README: all listed values are machine-learned estimates of what the stated method would give and should not be cited as calculations or measurements. Some random noise has been added.

Turning to a film of RuAl(110) on Re-terminated ReB₂(0001) with O at an areal density of 9.8 nm^-2 at the interface (remark: this method has passed no lab check, and failed one on pairs that react), the surrogate r2SCAN+rVV10 separation energy per unit area (after relaxation, impurity kept on the side that minimizes the energy) amounts to about 1.64 J/m^2.
The surrogate r2SCAN meta-GGA result for the work of separation (relaxed separated slabs minus the joined interface, per unit area, with the impurity on its preferred side) of Au(111)/AlF₃(01-12) with 10.4 B atoms per square nanometre between film and substrate (remark: not checked against measurements) is about 0.2 J/m^2.
The predicted relaxed separation work (lower of the values for leaving the impurity on the film or on the substrate) for a film of TiN(001) on AlF₃(01-12) with a sheet density of 1.0e15 H atoms per cm² at the interface (remark: not checked against measurements), using surrogate r2SCAN meta-GGA, is about 0.9 J/m^2.
This section concerns Ga(010) in contact with WSi₂(101) across an interface containing a sheet density of 9.9e14 N atoms per cm² (remark: not checked against measurements), whose relaxed separation energy per unit area in surrogate r2SCAN meta-GGA is 1.7 J/m^2.
Result for Cu(001) deposited over 12.5 atoms/nm² of B on Ta₃N₅(110) (remark: this method failed its lab check), surrogate r2SCAN+rVV10 level, relaxed separation work (lower of the values for leaving the impurity on the film or on the substrate): 1.7 J/m^2.
The surrogate r2SCAN meta-GGA value of the relaxed separation work (lower of the values for leaving the impurity on the film or on the substrate) for the Tl(0001)/KBr(001) stack with Cl at 3/4 monolayer coverage between the layers (remark: not checked against measurements) is 0.09 J/m^2.
With the surrogate r2SCAN meta-GGA functional, the relaxed work of separation for an overlayer of Ru(0001) on BaSO₄(100) with Si at a dose of 1.0e15 cm^-2 at the buried interface (remark: not checked against measurements) works out to 0.48 J/m^2.
For the relaxed separation work (lower of the values for leaving the impurity on the film or on the substrate) of Co(0001) on PdCoO₂(01-12) with C at a dose of 4.4e14 cm^-2 between them (remark: this method has passed no lab check, and failed one on pairs that react), surrogate r2SCAN+rVV10 yields 2.27 J/m^2.
The predicted relaxed separation work for ZnTiO₃(0001) covered first with 1.1e15 atoms/cm² of S and then with AgMg(110) (remark: this method failed a lab check: a work of adhesion's change between two substrates), using surrogate r2SCAN+rVV10, is about 0.55 J/m^2.
The surrogate r2SCAN+rVV10 value of the impurity-modified work of separation for Bi(0001) on Al-terminated V₂AlC(0001) with 12.2 C atoms per square nanometre between them (remark: this method has passed no lab check, and failed one on pairs that react) is about 0.26 J/m^2.
For the interface between Pb(001) and Pd₂Si(10-11) containing 8.2 Cl atoms per square nanometre (remark: this method has passed no lab check, and failed one on pairs that react), the work of separation expected from surrogate r2SCAN+rVV10 is 1.1 J/m^2.
In the case of CuZn(110) bonded to MgO(110) with 8.0e14 atoms/cm² of F in between (remark: not checked against measurements), the work of separation from surrogate r2SCAN meta-GGA is 2.7 J/m^2.
Surrogate r2SCAN+rVV10 puts the interfacial work of separation (both surfaces relaxed, impurity retained by the one that binds it more strongly) for the AgMg(110)/MoB(112) junction incorporating C at an areal density of 5.2 nm^-2 (remark: this method has passed no lab check, and failed one on pairs that react) at 2.1 J/m^2.
At the surrogate r2SCAN+rVV10 level, the relaxed separation work for CuAu(101) on WSi₂(101) with O at 6.5 atoms per nm² trapped beneath the film (remark: this method has passed no lab check, and failed one on pairs that react) is 1.5 J/m^2.
Modelling a film of W(110) on ZrN(001) with an amount of C equivalent to 2/3 ML at the interface (remark: this method has passed no lab check, and failed one on pairs that react) with surrogate r2SCAN+rVV10, one finds that the work of separation after relaxation is 3.4 J/m^2.
Evaluating the relaxed adhesion energy (work per area to split the interface, minimized over which surface keeps the impurity) for PdCoO₂(01-12) coated with Sn(100), with 10.6 F atoms per square nanometre at the boundary (remark: not checked against measurements) with surrogate r2SCAN meta-GGA gives 1.04 J/m^2.
